Hf2Ta3Ti14Os3Pd12 (P1) by ML-r²SCAN => B0 177 GPa
Pd7SbB2 (I4/mmm) by ML-r²SCAN => B0 177 GPa